About these data: all values are estimated by a machine-learned model of the named method and are neither calculated nor measured. Some random noise has been added.

Within the surrogate HSE06 hybrid DFT approximation, the complex binding energy for neutral defects (positive if bound) for Be on In's site next to interstitial O in CuAu-I ordered InGaAs2 (P-4m2, an ordered alloy) takes the value 0.79 eV.
For interstitial Li next to a missing O atom in HfO2 (Pca2_1), the binding energy (positive if they attract) (between neutral defects) at the surrogate HSE06 hybrid DFT level of theory is 1.72 eV.
The surrogate HSE06 hybrid DFT number for the association energy (neutral defects, isolated defects minus complex) of a defect pair of a Mn-for-Sr substitution and a N interstitial defect in tetragonal TiSrO₃ is 5.3 eV.
System: one boron atom adsorbed on the sheet and an extra ruthenium atom on the monolayer on neighbouring sites in monolayer WSe<sub>2</sub>; functional: surrogate HSE06 hybrid DFT; neutral-pair binding energy (positive when the pair is more stable than its separate neutral parts): about 3.6 eV.
The surrogate HSE06 hybrid DFT prediction for the pairing energy for neutral pair from neutral constituents (positive = bound) of a defect pair of a hydrogen dopant on a fluorine site and an oxygen dopant on a fluorine site in cubic calcium difluoride is 2.92 eV.
With exchange and correlation described by surrogate HSE06 hybrid DFT, the association energy for neutral pair from neutral constituents (positive means attraction) for an O–As defect pair (O_i–As_O) in magnesium monoxide is 1.5 eV.
